Machine-learning estimates, not calculations

zinc-blende AlAs, vacancy left by a missing As atom next to substitutional Cd on the Al site; ML-estimated HSE06; binding energy (positive if they attract) (Fermi level at the valence band's top): 1.63 eV
Hf0.5Zr0.5O2 in hafnia's polar orthorhombic form, with Hf and Zr in alternate (001) planes, nearest-neighbor pair of substitutional indium on the zirconium sublattice and beryllium replacing a hafnium atom; surrogate HSE06; energy released by the reaction Be_Hf(+1) + In_Zr(-1) → Be_Hf–In_Zr(0): 1 eV